Machine-learning estimates, not calculations

| formula | method | remark | work of separation [J m-2] |
|---|---|---|---|
| NdHg (100)/Tb2O2Te (103) junction | estimated r2SCAN+rVV10 | this method failed a lab check: work of separation | 1.6 |
| Na (110) on an OsO2 (110) substrate | estimated r2SCAN+rVV10 | this method has passed no lab check, and failed one on pairs that react | 1.6 |
| tetragonal GeO2 (100)/CaB2O4 (001) junction | estimated r2SCAN+rVV10 | - | 0.7 |
| SrBi2O4 (100)/PbS (100) junction | estimated r2SCAN+rVV10 | - | 0.3 |